Calculated results with some random noise added

approximate r2SCAN gives Li interstitial carrying total charge +1 in Y2O3 (Ia-3) (bixbyite) a migration energy (in all three dimensions) of 0.78 eV.
approximate HSE06 gives interstitial F as a nearest neighbour of In occupying one Si site in diamond cubic Si (Fd-3m) a pair binding energy (In_Si(-1) + F_i(+1) → In_Si–F_i(0)) of 0.56 eV.
approximate HSE06 predicts that a Cl atom occupying an O site next to Sn substituting for Ga in monoclinic Ga2O3 has a binding energy (positive if they attract) (between neutral defects) of -0.72 eV.
approximate HSE06 gives a complex of C in place of one O atom and La substituting for Zr in Hf0.5Zr0.5O2 in hafnia's polar orthorhombic form, with Hf and Zr in alternate (001) planes an energy of the -1/-3 transition above the valence band top of 4.21 eV.
approximate HSE06 predicts that the V_O-V_O pair in monoclinic HfO2 has a fixed-charge binding energy for v_O(-2) + v_O(-1) → v_O–v_O(-3) of 0.79 eV.
approximate r2SCAN predicts that the +1 state of mobile interstitial Cl in ZrO2 (P21/c) (monoclinic) (remark: The r2SCAN search in 96 sites also met a path whose top is at only about 1.2 eV) has a migration enthalpy (within the (1 0 0) plane) of 1.46 eV.
approximate hybrid DFT (HSE06) gives a Ga substitutional on Si adjacent to a vanadium substitutional on Si in 4H-CSi a (0/-) acceptor level above the valence band of 1.91 eV.
approximate HSE06 predicts that the C_O-Zr_Al complex in alpha-Al2O3 (R-3c) has a complex binding energy for total charge +3 of -0.26 eV.
approximate HSE06 predicts that a missing Al atom beside a Mg_Al substitution in wurtzite AlN (remark: Mg_Al–v_Al(+2) can rearrange into a lower defect; the host may rearrange around Mg_Al–v_Al(+2); Mg_Al–v_Al can rearrange into a lower defect; v_Al can rearrange into a lower defect) has a stabilization energy of the pair in Mg_Al(0) + v_Al(+1) + h⁺ → Mg_Al–v_Al(+2) of 0.61 eV.
approximate HSE06 gives a single Zr atom replacing La paired with a vacancy on the La sublattice at nearest-neighbour distance in A-type La2O3 (remark: the host may rearrange around Zr_La–v_La(+1); the host may rearrange around Zr_La–v_La(0)) a +1/0 transition level relative to the CBM (downward) of 4.57 eV.
approximate HSE06 predicts that Mg on Ga's site next to a vacancy of Ga in cubic GaAs (remark: Mg_Ga–v_Ga can rearrange into a lower defect) has a thermodynamic -2/-3 level above the valence band of 1.28 eV.
approximate HSE06 predicts that a phosphorus atom occupying a silicon site next to a vacant oxygen site in α-quartz SiO2 has a position of the +1/0 level above the VBM of 5.76 eV.
approximate HSE06 predicts that substitutional S on the Ge site as a nearest neighbour of the Si_Ge substitutional defect in α-Ge has a binding energy (attraction positive) for S_Ge(+1) + Si_Ge(0) → S_Ge–Si_Ge(+1) of 0.17 eV.
approximate HSE06 predicts that substitutional Li on the Ga site in the first coordination shell of Fe at a site normally held by Ga in wurtzite GaN (P63mc) has a 0/-1 level relative to the VBM of 0.2 eV.
approximate HSE06 predicts that the N-on-O substitution in the first coordination shell of Al at a site normally held by Ga in InGaZnO4 (P2/m) (an ordered alloy) has a neutral-state association energy of -0.2 eV.
approximate HSE06 gives F on O's site next to Li on Zn's site in wurtzite ZnO (remark: a level of Li_Zn(0) may be missing; Li_Zn probably holds its hole too weakly here) a binding energy (positive if they attract) (between neutral defects) of 3.34 eV.
approximate HSE06 predicts that La_i carrying total charge +3 in C (diamond-cubic) (remark: In r2SCAN, with 2 unpaired electrons, a form that isn't compact lies up to 1.6 eV below the one that the barrier counts from) has a migration energy (in all three dimensions) of 2.69 eV.
approximate HSE06 gives the 1NN complex of a single Cd vacancy with I substituting for Te in sphalerite-type CdTe an energy gain upon I_Te(+1) + v_Cd(-2) → I_Te–v_Cd(-1) of 0.79 eV.
approximate HSE06 gives Nb substituting for Ti adjacent to the Al_Ti substitutional defect in tetragonal SrTiO3 (remark: sensitive to the host's soft mode; the perfect host can distort, which the reference lacks) a complex binding energy with E_F at the conduction band's bottom of -0.29 eV.
approximate HSE06 gives a vacancy on the O site in zircon (ZrSiO4) a transition level for +2/0 relative to the VBM of 2.55 eV.
approximate HSE06 predicts that one P atom in place of a host Si atom and the O-on-N substitution on neighbouring sites in β-Si3N4 (P63/m) has a +2/0 thermodynamic level (from VBM) of 1.41 eV.
approximate r2SCAN gives substitutional Sn on the Ga sublattice diffusing with a Ga vacancy with charge -2 in GaP (zinc-blende) a migration barrier (in all three dimensions) of 1.84 eV.
approximate HSE06 predicts that C at a site normally held by As in the first coordination shell of Te on the As sublattice in zinc-blende AlAs has a stabilization energy of the pair in C_As(-1) + Te_As(+1) → C_As–Te_As(0) of 0.38 eV.
approximate HSE06 gives Ga on Ti's site next to Mg on Ti's site in rutile (TiO2) (remark: sensitive to the host's soft mode; Ga_Ti–Mg_Ti(0) may not be converged) an energy gain upon Ga_Ti(0) + Mg_Ti(0) → Ga_Ti–Mg_Ti(0) of -0.15 eV.